These calculated values have been blurred a little, so none is exact.

According to approximate HSE06 with spin–orbit coupling, the electron barrier from the first layer into the second for the Ge1−xSnx (x = 0.125)–Si0.3125Ge0.5625Sn0.125 heterointerface, (001) orientation, at the in-plane lattice constant of Ge0.875Sn0.125 equals about 0.11 eV.
The electron barrier from the first layer into the second for Zn0.25Cd0.5Mg0.25S/GaAs on GaAs(110) (remark: this method failed a lab check: barrier for electrons), according to approximate HSE06 with spin–orbit coupling, is about 0.1 eV.
For a system consisting of the SrxCa1−xTiO3 (x = 0.5)–sodium tantalate heterointerface, (001) orientation, at the in-plane lattice constant of Sr0.5Ca0.5TiO3 (remark: this method failed a lab check: barrier for electrons), the approximate dielectric-dependent hybrid with spin–orbit coupling electron barrier from the first layer into the second is about 0.23 eV.
Entry for the GaAs1−xSbx (x = 0.75)–In0.125Al0.625Ga0.25Sb heterointerface, (001) orientation, at the in-plane lattice constant of InAs: approximate HSE06 with spin–orbit coupling electron barrier from the first layer into the second = 0.6 eV.
Going by approximate HSE06 with spin–orbit coupling, the electron barrier from the first layer into the second for the MgS1−xSex (x = 0.0625)–ZnxMg1−xS (x = 0.375) heterointerface, (110) orientation, at the in-plane lattice constant of GaAs should be -0.16 eV.
Entry for the Al0.4375Ga0.5625As0.5P0.5–InxGa1−xP (x = 0.3125) heterointerface, (001) orientation, at the in-plane lattice constant of GaAs: approximate HSE06 with spin–orbit coupling electron barrier from the first layer into the second = about 0.0 eV.
The table lists the approximate dielectric-dependent hybrid with spin–orbit coupling electron barrier from the first layer into the second for β-Al0.25Ga1.75O3/β-Al1.5Ga0.5O3 on β-Al1.25Ga0.75O3(−201) as about 0.9 eV.
At the approximate HSE06 with spin–orbit coupling level, the electron barrier from the first layer into the second for the Hg0.375Mg0.625Se0.0625Te0.9375–cadmium telluride heterointerface, (001) orientation, at the in-plane lattice constant of CdTe is about 0.0 eV.
In the case of the sodium tantalate–LaAlxIn1−xO3 (x = 0.5) heterointerface, (001) orientation, at the in-plane lattice constant of LaGaO3 (remark: this method failed a lab check: barrier for electrons), the electron barrier from the first layer into the second from approximate dielectric-dependent hybrid with spin–orbit coupling is 2.26 eV.
Approximate HSE06 with spin–orbit coupling puts the electron barrier from the first layer into the second for the GaAs1−xSbx (x = 0.625)–GaP1−xSbx (x = 0.75) heterointerface, (110) orientation, at the in-plane lattice constant of InP at 0.20 eV.
[approximate HSE06 with spin–orbit coupling] The electron barrier from the first layer into the second for the In0.75Al0.25As0.375Sb0.625–gallium antimonide heterointerface, (001) orientation, at the in-plane lattice constant of GaSb is about 0.53 eV.
Question: For the InxAl1−xP (x = 0.5)–In0.1875Ga0.8125As0.875P0.125 heterointerface, (001) orientation, at the in-plane lattice constant of In0.1875Al0.8125As, what is the electron barrier from the first layer into the second in approximate HSE06 with spin–orbit coupling? Answer: about -0.32 eV.
